* tetragonal SrHCl(001) on hexagonal NbAu2(11-20), lattice match 2: ML-r²SCAN+rVV10 (remark: this method failed a lab check) work of separation 0.78 J/m²
* R-3m As(0001) on P63mc AlN(0001)B, fit 3: ML-r²SCAN+rVV10 (remark: this method failed a lab check) work of separation 1.06 J/m²
* rhombohedral PtCoO2(01-12) on tetragonal BaSrTi2O6(110) [perovskite (100)]: ML-r²SCAN+rVV10 (remark: this method failed a lab check) work of separation 1.68 J/m²
* orthorhombic Mo2C(010) on orthorhombic K2PtS2(011), lattice match 2: ML-r²SCAN+rVV10 (remark: this method failed a lab check) work of separation 1.29 J/m²
* Fm-3m Rh(111) on C2/m Ta2Te3(20-1): ML-r²SCAN+rVV10 (remark: this method failed a lab check) work of separation 1.58 J/m²
* cubic ZnSe(110) on cubic SrTe(100), lattice match 2: ML-r²SCAN+rVV10 (remark: this method failed a lab check) work of separation 0.29 J/m²
* monoclinic La2Si2O7(001) on cubic CaSe(100), lattice match 2: ML-r²SCAN+rVV10 (remark: this method failed a lab check) work of separation 0.77 J/m²
* Pbam Ti9Se2(010) on Cmce BaB2Se6(001), fit 2: ML-r²SCAN+rVV10 (remark: this method failed a lab check) work of separation 1.66 J/m²
* I41/amd HfSiO4(100) on P63/mmc MoSe2(0001), fit 2: ML-r²SCAN+rVV10 (remark: this method failed a lab check) work of separation 0.35 J/m²
* tetragonal CuBSe2(101) on cubic SiC2N4(110): ML-r²SCAN+rVV10 (remark: this method failed a lab check) work of separation 0.48 J/m²
* tetragonal PdSe(100) on tetragonal CuGaS2(110): ML-r²SCAN+rVV10 (remark: this method failed a lab check) work of separation 0.68 J/m²
* tetragonal AgInTe2(110) on tetragonal LaOF(101): ML-r²SCAN+rVV10 (remark: this method failed a lab check) work of separation 0.56 J/m²